Machine-learning estimates, not calculations

With surrogate HSE06 hybrid DFT, we obtain for the (Mn_{Ga} + S_{N}) complex in hexagonal gallium mononitride a binding energy (positive if they attract) (Mn_Ga(+1) + S_N(+1) → Mn_Ga–S_N(+2)) of -0.12 eV.